Machine-learning estimates, not calculations

{"formula": "Pnma ThSe2(100) on Fm-3m KCl(100)", "xc": "surrogate r²SCAN+rVV10", "work of separation [J/m²]": 0.2}
{"formula": "interface between Ba (110) and TiSi (210) (FeB type)", "xc": "surrogate r²SCAN+rVV10", "remark": "this method has passed no lab check, and failed one on pairs that react", "work of separation [J/m²]": 1.6}
{"formula": "Pnma PdSi(011) on Pm-3m LaZn(110)", "xc": "surrogate r²SCAN+rVV10", "work of separation [J/m²]": 2.6}
{"formula": "P63/mmc Zn(0001) on Fm-3m ErSb(100)", "xc": "surrogate r²SCAN+rVV10", "work of separation [J/m²]": 1.1}
{"formula": "C2/m Nb6C5(11-1) on I41/amd Sn(110)", "xc": "surrogate r²SCAN+rVV10", "work of separation [J/m²]": 2.5}
{"formula": "ZrNi3 (0001)/Ti2GaC (0001)", "xc": "surrogate r²SCAN+rVV10", "work of separation [J/m²]": 4.6}
{"formula": "K (100)/ThRh3 (100)", "xc": "surrogate r²SCAN+rVV10", "work of separation [J/m²]": 1.5}
{"formula": "Fm-3m K2PtCl6(110) on P-3m1 Er2O2Se(0001)", "xc": "surrogate r²SCAN+rVV10", "work of separation [J/m²]": 0.3}
{"formula": "P63/mmc Ti2InN(0001) on Fdd2 Y3Ge5(011)", "xc": "surrogate r²SCAN+rVV10", "work of separation [J/m²]": 3.5}
{"formula": "Pt (111)/BeSe (110)", "xc": "surrogate r²SCAN+rVV10", "remark": "this method failed a lab check: work of separation", "work of separation [J/m²]": 1.6}
{"formula": "SrH2 (011)/Cu2ZnGeSe4 (101)", "xc": "surrogate r²SCAN+rVV10", "work of separation [J/m²]": 1}
{"formula": "MoSi2 (001)/Pd2Si (10-10)", "xc": "surrogate r²SCAN+rVV10", "work of separation [J/m²]": 3.4}